# Estimates from a network trained on simulations for known or invented materials

compound & space group & system & method & remark & result \\
\hline
SSc$_{2}$Si & P6$_{3}$/mmc, no. 194 & - & ML-hybrid DFT (HSE06) & - & estimated band gap E$_{g}$ 0.00 eV \\
La2NiRhSn4 & Amm2 & - & ML-DFT (r2SCAN) & - & Drude plasma frequency 3.78 eV \\
amorphous Ti51Bi37Ta12 oxide & - & - & ML-r²SCAN with HSE06's shift & a learned potential made the glass; this method failed a lab check & estimated Tauc bandgap E$_{g}$ 3.74 eV \\
a-Ni$_{47}$Ge$_{50}$Ca$_{3}$ & - & - & ML-DFT (r2SCAN) & a learned potential made the glass; the modulus is about 15% above a fully relaxed glass's & elastic modulus 88 GPa \\
Ca$_{3}$Co$_{4}$La$_{9}$Ni$_{2}$Rh$_{2}$ & F222, no. 22 & - & ML-DFT (r2SCAN) & - & Drude plasma frequency 1.76 eV \\
Ba$_{4}$S$_{3}$ & R$\bar{3}$m, no. 166 & - & ML-DFT (r2SCAN) & - & ΔH$_{f}$ -2.07 eV per atom \\
Cu$_{6}$Ge$_{2}$S$_{8}$Th & Pbcm, no. 57 & sulfur vacancy, in the growth that favours it most & ML-r²SCAN with HSE06 band edges & further charges may be stable & formation energy for E$_{F}$ in the middle of the band gap 1.57 eV \\
AgBiP$_{2}$Se$_{6}$ homobilayer & - & - & ML-r²SCAN+rVV10 & this method failed a lab check & interlayer separation energy 0.262 J/m^2 \\
a-Ge$_{0.76}$Ta$_{0.14}$Ti$_{0.1}$O$_{1.746}$N$_{0.216}$ & - & - & ML-hybrid DFT (HSE06) & a learned potential made the glass & estimated band gap including tail states 3.87 eV \\
IrO$_{2}$(110)/single-layer TiS$_{3}$ junction & - & - & ML-r²SCAN+rVV10 & - & work of adhesion W$_{adh}$ for rigid separation 1.40 J/m^2 \\
O$_{11}$SrTa$_{2}$V$_{2}$ (0001) & R$\bar{3}$m, no. 166 & - & ML-r²SCAN+U & - & surface energy γ 0.63 J/m^2 \\
CrMo$_{14}$W & P4/mmm, no. 123 & - & ML-DFT (r2SCAN) & - & bulk modulus B 266 GPa \\
amorphous 72.5SiO$_{2}$-23.8ZnO-3.6Ga$_{2}$O$_{3}$ (mol%) & - & - & ML-DFT (r2SCAN) & a learned potential made the glass & ε(0) 5.47 \\
tetragonal Sr$_{4}$As$_{2}$O(001)/trirutile-type MgTa$_{2}$O$_{6}$(101) heterointerface & - & - & ML-r²SCAN+rVV10 with HSE06 band edges & - & ΔE$_{v}$ (Sr$_{4}$As$_{2}$O relative to MgTa$_{2}$O$_{6}$) 3.35 eV \\
AgAuPd (11$\bar{2}$0) & P6$_{3}$/mmc, no. 194 & - & ML-DFT (r2SCAN) & - & surface energy γ 1.18 J/m^2 \\
In$_{4}$Sn$_{15}$H$_{24}$C$_{15}$O$_{4}$ & P2$_{1}$, no. 4 & - & ML-hybrid DFT (HSE06) & - & estimated band gap E$_{g}$ 1.77 eV \\
B$_{2}$CaRhRu & Fdd2, no. 43 & - & ML-DFT (r2SCAN) & - & G-modulus 57 GPa \\
K$_{0.5}$Na$_{0.5}$TaO$_{3}$/Ca$_{0.5}$Pb$_{0.5}$Zr$_{0.5}$Sn$_{0.5}$O$_{3}$ heterojunction, strained to PbSnO$_{3}$ (001) & - & - & an ML model of a dielectric-dependent hybrid with spin–orbit coupling & this method failed a lab check & ΔE$_{v}$ (K$_{0.5}$Na$_{0.5}$TaO$_{3}$ relative to Ca$_{0.5}$Pb$_{0.5}$Zr$_{0.5}$Sn$_{0.5}$O$_{3}$) -0.78 eV \\
amorphous B93Lu7 oxide & - & - & ML-DFT (r2SCAN) & a learned potential made the glass & ε(0) 4.36 \\
crystalline Ta$_{3}$NbC$_{4}$/amorphous Al$_{2}$O$_{3}$ interface & - & - & ML-DFT (r2SCAN) & a learned potential made the glass; this method failed a lab check & eWF 3.88 eV \\
a-Se$_{25}$As$_{45}$Te$_{30}$ & - & - & ML-r²SCAN with HSE06's shift & a learned potential made the glass; this method failed a lab check & estimated Tauc bandgap E$_{g}$ 0.92 eV \\
C$_{3}$Co$_{4}$Mn$_{4}$Y$_{3}$ & I4/mmm, no. 139 & - & ML-DFT (r2SCAN) & - & electron-phonon resistivity at 300 K 84 μΩ cm \\
Cu$_{2}$OSc$_{6}$ & P2$_{1}$/c, no. 14 & - & ML-r²SCAN+rVV10 & - & ΔH$_{f}$ -0.87 eV per atom \\
BaCuO2 & Pmmm & (212) surface & ML-r²SCAN+U & - & surface energy γ 0.76 J/m^2 \\